Properties predicted by machine learning for real and hypothetical materials.

crystal, symmetry, system, theory, remark, result
AlLi2F5, "Cmcm, no. 63", -, ML-DFT (r2SCAN), -, electron effective mass 0.7 m_e
Zn3MgSc2, "P-3m1, no. 164", (20-21) slab, ML-DFT (r2SCAN), -, work function 3.7 eV
Bi4CaS7, "P2/m, no. 10", -, ML-hybrid DFT (HSE06), -, predicted band gap 1.6 eV
PtV3N, "Pm-3m, no. 221", "neutral platinum monovacancy (v_Pt), Pt-rich", ML-DFT (r2SCAN), -, formation energy 3.9 eV
"film of Cu3Al(100) on TiGa3(101), fit 4", -, -, ML-r²SCAN+rVV10, this method failed a lab check, work of separation 2.9 J/m²
In0.375Al0.3125Ga0.3125As/In0.5625Ga0.4375P on AlP(001), -, -, ML-HSE06 with spin–orbit coupling, this method failed a lab check, electron barrier from the first layer into the second 0.1 eV
amorphous (B2O3)0.216(In2O3)0.208(SnO2)0.4(La2O3)0.176, -, -, ML-r²SCAN+rVV10, a learned potential made the glass, Young's modulus 91 GPa
GaScMnS4, "Pnma, no. 62", -, ML-r²SCAN+rVV10, -, formation energy -1.4 eV/atom
amorphous (SiO2)0.55(La2O3)0.188(Ta2O5)0.154(TiO2)0.107, -, -, ML-DFT (r2SCAN), a learned potential made the glass, formation energy -3.2 eV/atom
Sc2NaCs3Cl9, "P-3m1, no. 164", -, ML-r²SCAN+rVV10, -, plasma frequency 0.9 eV
ML MoS2 on a Zr(0001) electrode, -, -, ML-r²SCAN+rVV10 with HSE06 band edges, this method failed a lab check, electron barrier 0.8 eV
Y3Ti2Mo2O12, P21, "Y and Mo on each other's sites, charge: 0", ML-r²SCAN+U, -, energy to exchange two nearby atoms 1.7 eV
SrNb2VAsO, P4/mmm, -, ML-DFT (PBEsol), -, bulk modulus 126 GPa
"amorphous Ta59N41 (at.%, ρ = 2.671 g/cm³)", -, -, ML-r²SCAN+rVV10, a learned potential made the glass, Young's modulus 302 GPa
RhIn2S, "Cmcm, no. 63", -, ML-r²SCAN+rVV10, -, bulk modulus 77 GPa
LaYSiS5, P21/c, -, ML-r²SCAN+rVV10, -, shear modulus 29 GPa
interface between LaOs2 and Ga2AsSb(110), -, -, ML-DFT (r2SCAN), -, interface energy -1.0 J/m²
CrLa4OS6, "Pmn21, no. 31", -, ML-DFT (r2SCAN), -, predicted band gap 0.7 eV
Te2SO3, P21, O vacancy, ML-r²SCAN with HSE06 band edges, further charges may be stable, transition level above valence band (+1/0) 1.4 eV
Si0.6Al0.4O0.72N0.72 on an InGaAs2 substrate, -, -, ML-r²SCAN with hybrid band edges, a learned potential made the glass; this method failed a lab check, electron barrier 3.4 eV
Mg9Zn2In3Sn2, P-3m1, -, ML-DFT (r2SCAN), -, resistivity at 300 K 16 μΩ cm
GaMo/ZrO2 gate stack, -, -, ML-DFT (r2SCAN), a learned potential made the glass, unrelaxed work of separation 1.0 J/m²
ZnSe, P63mc, Se vacancy, ML-DD-RSH-CAM, further charges may be stable, transition level above valence band (0/-1) 2.9 eV
amorphous (La2O3)0.587(TiO2)0.222(TeO2)0.19, -, -, ML-r²SCAN with HSE06's shift, a learned potential made the glass; this method failed a lab check, predicted Tauc gap 4.1 eV
Hf4YC5, I4/m, (310) surface, "ML-BEEF-vdW, on RPBE's structures", -, adsorption energy of O by BEEF-vdW -0.7 eV
Re4Be4TlNaK2O20, "Pmma, no. 51", -, ML-DFT (r2SCAN), -, predicted band gap 3.2 eV
Hf2PdHo, "Cmcm, no. 63", (041) slab, ML-DFT (r2SCAN), -, work function 3.5 eV
crystalline Al3Ti/Al2O3 gate stack, -, -, ML-DFT (r2SCAN), a learned potential made the glass; this method failed a lab check, effective work function 3.6 eV
Rh, Im-3m, dilute Hf solute, ML-DFT (r2SCAN), -, heat of solution from its element -2.8 eV
Al6Cu3Co, "P3m1, no. 156", -, ML-DFT (r2SCAN), -, plasma frequency 4.7 eV
LiCl(100)/zinc-blende InN(100) interface, -, -, ML-r²SCAN+rVV10 with HSE06 band edges, -, valence offset (film less substrate) -2.4 eV
Ti4BN3, P2/m, -, ML-DFT (PBEsol), -, resistivity at 300 K 24 μΩ cm